Properties predicted by machine learning for known or invented materials (not simulated directly).

With ML-r2SCAN on a learned potential's paths, we obtain for La vacancy hopping in monoclinic La$_{2}$InAg (No. 11) (path: the easiest) a migration energy ΔE$_{m}$ of 0.67 eV.
With ML-r2SCAN+rVV10, we obtain for a-Si20.8Al12.9Y2.2O64.2 (remark: a learned potential made the glass) a formation energy per atom (E$_{form}$) of -3.08 eV per atom.